Estimates, from a fitted model

For each compound: ML-estimated volume per atom [Å³ per atom]; ML-estimated bulk modulus [GPa]; ML-estimated highest phonon frequency [cm⁻¹]; ML-estimated Debye temperature [K]
MoSeN<sub>2</sub>Cl<sub>2</sub>O, 21.2, 14, 1460, 178
HAlBr<sub>4</sub>, 30.5, 7.0, 1328, 120
Sr<sub>2</sub>ErPdO<sub>6</sub>, 13.30, 140, 703, 420
Sr3BNO3, 15.57, 78, 1588, 358
Na<sub>2</sub>InSi<sub>3</sub>HO<sub>9</sub>, 12.24, 65, 1473, 482
neodymium dioxide (NdO<sub>2</sub>), 13.93, 160, 704, 412
BaEu2Ge3O10, 14.55, 100, 866, 348
Mg<sub>3</sub>MoN<sub>4</sub>, 12.77, 120, 906, 584